{"compound": "LiCa2C3H", "space_group": "P4/mbm", "system": "Nb on C's site, in the growth that favours it most", "method": "ML-r2SCAN with HSE06 band edges", "remark": "further charges may be stable", "energy of defect formation with the Fermi level at the gap centre [eV]": 4.57}
{"compound": "α-Mg₂C₃", "system": "Ga_{C} center, at the chemical potential limit most favorable to the defect", "method": "ML-r2SCAN with HSE06 band edges", "remark": "further charges may be stable", "energy of defect formation with the Fermi level at the gap centre [eV]": 3.64}
{"compound": "CrPTe", "space_group": "P2₁3", "system": "Te_{Cr} center, at the chemical potential limit most favorable to the defect", "method": "ML-r2SCAN+rVV10 with HSE06 band edges", "remark": "further charges may be stable", "energy of defect formation with the Fermi level at the gap centre [eV]": 2.50}
{"compound": "indium chromium oxide (In₃CrO₆)", "space_group": "R-3", "system": "P_{Cr} center", "method": "an ML model of the study of a defect (r2SCAN, against HSE06's band edges)", "remark": "further charges may be stable", "E_form (mid-gap Fermi level, growth conditions favoring the defect) [eV]": -0.33}
{"compound": "Ba₃Gd₆MgCd₂O₁₅", "space_group": "P-3m1", "system": "F_{O} center, at the chemical potential limit most favorable to the defect", "method": "ML-r2SCAN with HSE06 band edges", "remark": "further charges may be stable", "energy of defect formation with the Fermi level at the gap centre [eV]": 0.19}
{"compound": "strontium molybdenum nitride (Sr₅Mo₂N₇)", "space_group": "P-1", "system": "Se_{N} center, at the chemical potential limit most favorable to the defect", "method": "ML-r2SCAN with HSE06 band edges", "remark": "further charges may be stable", "energy of defect formation with the Fermi level at the gap centre [eV]": 2.27}
{"compound": "ZnGaAlO4", "space_group": "Imma", "system": "Cl on O's site", "method": "an ML model of the study of a defect (r2SCAN, against HSE06's band edges)", "remark": "further charges may be stable", "E_form (mid-gap Fermi level, growth conditions favoring the defect) [eV]": 1.49}
{"compound": "LiSnTe₃PbAu", "space_group": "F-43m", "system": "Li_{Au} center, at the chemical potential limit most favorable to the defect", "method": "ML-r2SCAN with HSE06 band edges", "remark": "further charges may be stable", "energy of defect formation with the Fermi level at the gap centre [eV]": 0.03}
{"compound": "Zn₃Se₂S", "space_group": "Cc", "system": "Gd_{Zn} center, at the chemical potential limit most favorable to the defect", "method": "ML-r2SCAN with HSE06 band edges", "remark": "further charges may be stable", "energy of defect formation with the Fermi level at the gap centre [eV]": 1.06}
{"compound": "calcium bismuth selenide (Ca₂Bi₂Se₅)", "space_group": "P-3m1", "system": "I_{Se} center, at the chemical potential limit most favorable to the defect", "method": "ML-r2SCAN+rVV10 with HSE06 band edges", "remark": "further charges may be stable", "energy of defect formation with the Fermi level at the gap centre [eV]": 0.61}
{"compound": "ordered Ge₀.₂₅Si₀.₇₅", "space_group": "P-4m2", "system": "Cuᵢ center", "method": "an ML model of the study of a defect (r2SCAN, against HSE06's band edges)", "remark": "further charges may be stable", "E_form (mid-gap Fermi level, growth conditions favoring the defect) [eV]": 1.51}
{"compound": "lanthanum copper gallium selenide (La₂CuGaSe₅)", "space_group": "Cmc2₁", "system": "Zn_{La} center, at the chemical potential limit most favorable to the defect", "method": "ML-r2SCAN+rVV10 with HSE06 band edges", "remark": "further charges may be stable", "energy of defect formation with the Fermi level at the gap centre [eV]": 1.45}